- Mo2Zn (Pbcn): ML-r2SCAN single-crystal elastic constant C33 363 GPa
- BaZn2Sn2 (I4/mmm): ML-r2SCAN single-crystal elastic constant C33 87 GPa
- Rb2Sb4S7 (P21/c): ML-r2SCAN single-crystal elastic constant C33 39 GPa
- C2H2N4O12 (I-4): ML-r²SCAN+rVV10 single-crystal elastic constant C33 26 GPa
- Pd4Zn3In (R-3m): ML-r2SCAN single-crystal elastic constant C33 234 GPa
- Bi3Ga3Ge4Sb2Zn (P63/mmc): ML-r²SCAN+rVV10 single-crystal elastic constant C33 82 GPa
- As4HfTa4 (I4/m): ML-r2SCAN single-crystal elastic constant C33 277 GPa
- B30MgNb2Sr3Y (Cmmm): ML-r2SCAN single-crystal elastic constant C33 448 GPa
- B2CSr2Zn2 (C2/m): ML-r2SCAN single-crystal elastic constant C33 92 GPa
- Ba3SrBi3Au2 (I-42m): ML-r²SCAN+rVV10 single-crystal elastic constant C33 56 GPa
- SmNbSi (P21): ML-r2SCAN single-crystal elastic constant C33 172 GPa
- Ge9Hf2Mo4Nd2Zr4 (Cmcm): ML-r2SCAN single-crystal elastic constant C33 262 GPa
- H8N2O13P4Ti (P-1): ML-r²SCAN+rVV10 single-crystal elastic constant C33 63 GPa
- AgCu2Pt (P4/mmm): ML-r2SCAN single-crystal elastic constant C33 194 GPa
- Y2Al21In3Cu14Ni11 (C2/m): ML-r2SCAN single-crystal elastic constant C33 228 GPa
- Zr2W2C3 (C2/m): ML-r2SCAN single-crystal elastic constant C33 447 GPa
- ScTiB4 (Immm): ML-r2SCAN single-crystal elastic constant C33 462 GPa
- Pd6Sc5Y (Cmmm): ML-r2SCAN single-crystal elastic constant C33 165 GPa
- Bi3Ga2SbTl2 (I-42d): ML-r²SCAN+rVV10 single-crystal elastic constant C33 57 GPa
- Ru2Se4Sn (Pc): ML-r²SCAN+rVV10 single-crystal elastic constant C33 164 GPa
- NiAgPO4 (Cmcm): ML-r2SCAN single-crystal elastic constant C33 236 GPa
- MnS4Ti (I-42m): ML-r²SCAN+rVV10 single-crystal elastic constant C33 49 GPa
- C8Fe3K18Si16 (P-1): ML-r2SCAN single-crystal elastic constant C33 56 GPa
- BaZr5 (P6/mmm): ML-r2SCAN single-crystal elastic constant C33 99 GPa
- RbNiTc2O8 (C2/m): ML-r²SCAN+U single-crystal elastic constant C33 48 GPa
- CF2MgO3Ra (P63/m): ML-r2SCAN single-crystal elastic constant C33 95 GPa
- Ni12TaTi3 (P4/mmm): ML-r2SCAN single-crystal elastic constant C33 324 GPa
- AuPt2Sr6 (P-31m): ML-r2SCAN single-crystal elastic constant C33 40 GPa
- Be2PSb3Si2 (C2): ML-r2SCAN single-crystal elastic constant C33 131 GPa
- Al2Au2MgY (P-3m1): ML-r2SCAN single-crystal elastic constant C33 115 GPa
- Hg2O4Si (Pnma): ML-r2SCAN single-crystal elastic constant C33 97 GPa
- Os2SiV (Amm2): ML-r2SCAN single-crystal elastic constant C33 485 GPa